At the ML-r²SCAN+rVV10 level, trigonal Ba₂CaTe₃ in No. 164 shows a vib. free energy (600 K) of -242 meV atom⁻¹. At the ML-r²SCAN level, Ba3Tm4O9 in R32 shows a vib. free energy (600 K) of -113 meV atom⁻¹.